Source of all values: a machine-learned model estimating the named method's output, not calculations or measurements. Some random noise has been added.

Within ML-r2SCAN+rVV10, the work of separation (relaxed, with the impurity staying on whichever surface gives the lower energy) for the Pt(001)/X1 oxyorthosilicate-type La2SiO5(100) boundary decorated with Zr at a coverage of 2/3 ML (remark: this method failed a lab check: a work of adhesion's change between two substrates) comes to 1.4 J/m².
Evaluating the work of separation after relaxation for In(101) on rock salt-type TaN(110) with 3.7e14 atoms/cm² of Si trapped beneath the film (remark: not checked against measurements) with ML-r2SCAN gives about 1.2 J/m².
What does ML-r2SCAN give for the relaxed film-substrate work of separation of Cu(111) bonded to anti-CdI2-type Nb2C(01-11) with 2.8e14 atoms/cm² of N in between (remark: not checked against measurements)? about 1.8 J/m².
Going by ML-r2SCAN, the relaxed work of separation (impurity left on the energetically preferred surface) for the RuAl(110)/α-MoB-type MoB(112) stack with 5.2 atoms/nm² of O between the layers (remark: not checked against measurements) should be about 2.4 J/m2.
Q: What is the ML-r2SCAN+rVV10 impurity-modified work of separation for C-ended W2C(110) (ζ-Fe2N structure) coated with In(101), with 5.0e14 atoms/cm² of S at the boundary (remark: this method has passed no lab check, and failed one on pairs that react)? A: 1.4 J/m².
The value we adopt for the ML-r2SCAN+rVV10 work of separation (relaxed, with the impurity staying on whichever surface gives the lower energy) of Os(0001) deposited over N at 5.4 atoms per nm² on B-ended TiB2(0001) (aluminium diboride structure) (remark: this method has passed no lab check, and failed one on pairs that react) is 2.9 J/m2.
ML-r2SCAN+rVV10 predicts the relaxed adhesion energy (work per area to split the interface, minimized over which surface keeps the impurity) for an interface holding Cl at a dose of 7.0e14 cm^-2 between Sn(100) and Pd2Si(10-11) (Fe2P structure) (remark: this method has passed no lab check, and failed one on pairs that react) to be 0.7 J/m2.
Turning to the interface between W(110) and S-ended Ti2SC(0001) (211 MAX structure) containing Cl impurities at 4.5e14 cm⁻² (remark: not checked against measurements), the ML-r2SCAN relaxed separation energy per unit area amounts to 0.1 J/m2.
For the Ta(110)-on-corundum-type Al2O3(11-20) interface carrying Cl at 2/3 monolayer coverage (remark: not checked against measurements), the relaxed work of separation (impurity left on the energetically preferred surface) at the ML-r2SCAN level of theory is 0.00 J/m².
Applied to the Y(0001)/anti-CdI2-type Ta2C(01-11) interface after the addition of H at a coverage of 1.50 ML (remark: this method has passed no lab check, and failed one on pairs that react), ML-r2SCAN+rVV10 gives the impurity-modified work of separation as 2.4 J/m².
